| crystal | space group | system | method | result |
|---|---|---|---|---|
| tetragonal La₂₁Co₁₄SbTe₈ | I4/mmm | - | ML-DFT-r2SCAN | cohesive energy 4.63 eV/atom |
| monoclinic Rb₂Sb₄S₇ | P2₁/c | - | ML-DFT-r2SCAN | distance to the next valence band 0.002 eV |
| Ti3RuC | P4/mmm | - | ML-DFT-r2SCAN | sunlight absorbed by an opaque piece 45.1 % |
| monoclinic Y-Mg-Pd compound YMg₉Pd₃ | C2/m | - | ML-DFT-r2SCAN | least unscreened plasma energy over polarisations 3.91 eV |
| Tl2MnZnSb2O2 | P-4m2 | - | ML-DFT-r2SCAN | highest plasma frequency 2.12 eV |
| orthorhombic barium gold selenide Ba₂AuSe | Cmcm | - | ML-r2SCAN+rVV10 | colour CIELAB (L*) 50.4 |
| monoclinic K₂Rb₄Li₃Sc₃Br₁₈ | P2/c | - | ML-r2SCAN+U+rVV10 shifted to the HSE06 gap | birefringence at long wavelengths 0.0111 |
| monoclinic La₄AsSe₃ | C2/m | - | ML-r2SCAN+rVV10 | states at Fermi level 0.494 per eV per atom |
| trigonal Sr-Y-Ir-Ru compound Sr₈Y₈Ir₇Ru | P-3m1 | - | ML-DFT-r2SCAN | cohesive energy 4.77 eV/atom |
| Zn2GeO4 | R-3 | - | ML-DFT-r2SCAN | refractive index 1.82 |
| orthorhombic yttrium palladium phosphide YPd₅P₂ | Immm | V_Pd⁰, Pd-rich | ML-DFT-r2SCAN | unrelaxed formation energy 1.19 eV |
| tetragonal Hf-Ni-Ga compound HfNi₆Ga | P4/mmm | - | ML-DFT-r2SCAN | spin polarisation at Fermi level -76 % |
| tetragonal La₂SeSF₂ | P4mm | - | ML-r2SCAN shifted to the HSE06 gap | direct absorption at 589 nm 0.0 per μm |
| trigonal potassium aluminum hafnium nitride KAl₂Hf₂N₅ | P-3m1 | - | ML-r2SCAN+rVV10 | Young's modulus 239 GPa |
| monoclinic CdInCl₂N | P2₁/m | - | ML-r2SCAN+rVV10 shifted to the HSE06 gap | birefringence at long wavelengths 0.097 |
| tetragonal scandium aluminum tin boride Sc₂AlSnB | P4/mmm | - | ML-DFT-r2SCAN | Poisson ratio 0.195 |
| rhombohedral cesium lithium manganese chloride Cs₂Li₂MnCl₆ | R-3 | - | ML-r2SCAN+U+rVV10 shifted to the HSE06 gap | predicted onset above band gap 0.343 eV |
| cubic palladium platinum antimonide Pd₂PtSb | Fm-3m | - | ML-DFT-r2SCAN | net magnetic moment 0.000 μB/atom |
| monoclinic calcium magnesium iodide CaMg₂I₆ | C2/m | - | ML-DFT-HSE06 | predicted least direct gap with spin-orbit coupling 4.13 eV |
| BaSr5Au4 | C2/m | - | ML-DFT-r2SCAN | interband ε2 (5 eV) 4.27 |
| rhombohedral BeCN₂ | R-3m | - | ML-DFT-r2SCAN | hydrostatic bulk modulus 115 GPa |
| monoclinic Mg-Co-Pt compound Mg₄CoPt | P2₁/c | - | ML-DFT-r2SCAN | states at Fermi level 0.344 per eV per atom |
| tetragonal Lu₂SO₄ | I4/mmm | - | ML-r2SCAN shifted to the HSE06 gap | refractive index at long wavelengths 2.07 |
| Y2Sc2Ru2O | I4/mmm | - | ML-DFT-r2SCAN | reflectance (633 nm) 50.6 % |